Machine-learning estimates, not calculations

{"formula": "3C-SiC", "case": "interstitially diffusing Co with charge 0", "xc": "ML-r2SCAN", "migration barrier [eV]": 1.61}
{"formula": "sapphire (Al2O3)", "case": "Ga_Al-P_Al complex", "xc": "ML-HSE06", "pair binding energy (Ga_Al(0) + P_Al(0) → Ga_Al–P_Al(0)) [eV]": 0.13}
{"formula": "polar orthorhombic HfO2", "case": "Li at a site normally held by Hf adjacent to the Hf vacancy", "xc": "estimated HSE06", "remark": "shallow levels aren't counted", "E(-3/-5) − E_VBM [eV]": 2.31}
{"formula": "diamond cubic Si", "case": "Ag on Si's site next to Pt on Si's site", "xc": "surrogate HSE06", "binding energy with the Fermi level at the conduction band's bottom [eV]": 1.39}